Estimated by a model fitted to DFT

formula, symmetry, system, theory, remark, result
zircon-type HfSiO4, -, vacancy on the Hf sublattice as a nearest neighbour of Mg at a site normally held by Si, ML-HSE06, -, reaction energy gain for Mg_Si(-2) + v_Hf(-2) → Mg_Si–v_Hf(-4) -0.01 eV
2H-WSe2, P63/mmc, complex of a B_W substitution and a Mg atom occupying a W site, ML-predicted HSE06, shallow levels aren't counted, thermodynamic charge transition level (0/-1) from the valence band 0.37 eV
zinc-blende SiGe, -, "extra Mn atom between lattice sites and B at a site normally held by Si on neighbouring sites, an ordered alloy", estimated HSE06, -, binding energy with pair and constituents neutral 1.4 eV
monoclinic ZrO2, P21/c, substitutional Hf on the Zr site and the In-on-Zr substitution side by side, ML-HSE06, -, binding energy with pair and constituents neutral -0.02 eV
HfZrO4, Pc, "nearest-neighbor pair of a Zr vacancy and Sc on the Hf site, an ordered alloy", ML-predicted HSE06, -, binding energy (positive if they attract) (Sc_Hf(-1) + v_Zr(0) → Sc_Hf–v_Zr(-1)) 0.35 eV
m-HfO2, -, Cu at an interstitial site as a nearest neighbour of Ti occupying one Hf site, ML-predicted HSE06, -, binding energy (positive if they attract) (Fermi level at the conduction band's bottom) -0.08 eV
periclase (MgO), -, substitutional Al on the Mg sublattice paired with interstitial Ni, surrogate HSE06, -, binding energy (positive if they attract) (between neutral defects) 0.46 eV
zinc-blende GaP, -, "Br on interstitial sites, q = +3", estimated HSE06, -, migration barrier 1.8 eV
"crystalline InGaZnO4, with Ga and Zn ordered in rows", -, P in interstitial configuration carrying total charge +3, ML-estimated r2SCAN, -, migration enthalpy 1.76 eV
ZnO, -, "I on interstitial sites, q = +3, wurtzite", estimated r2SCAN, -, migration barrier 1.01 eV
beta-Si3N4, -, one Mg atom in place of a host Si atom in the first coordination shell of Sn substituting for Si, estimated HSE06, -, charge-conserving binding energy for Mg_Si(-1) + Sn_Si(0) → Mg_Si–Sn_Si(-1) 0.04 eV
Y2O3, -, "interstitial Ar in the 0 charge state, bixbyite", ML-estimated HSE06, -, migration barrier 1.28 eV
α-quartz SiO2, -, interstitial oxygen beside silver substituting for silicon, ML-estimated HSE06, shallow levels aren't counted, -2/-3 thermodynamic level (from VBM) 5.48 eV
wurtzite GaN, -, Hf on Ga's site next to interstitial H, surrogate HSE06, -, binding energy associated with Hf_Ga(+1) + H_i(-1) → Hf_Ga–H_i(0) 1.19 eV
3C-SiC, -, Te at a site normally held by Si in the first coordination shell of C on the Si sublattice, ML-HSE06, -, binding energy for all-neutral constituents 0.39 eV
h-BN, -, interstitial H atom and K occupying one B site side by side, ML-predicted HSE06, -, stabilization energy of the pair in K_B(-2) + H_i(+1) → K_B–H_i(-1) 5.09 eV